Estimates from a network trained on simulations

Calculations on hexagonal CaAu₂Ga (P6₃/mmc, No. 194) with ML-r²SCAN yield a formation energy of -0.64 eV per atom.
With ML-r²SCAN, we obtain for a neutral N vacancy in orthorhombic Y₂CrN₃ (Immm, No. 71) (N-rich) a formation enthalpy of 1.46 eV.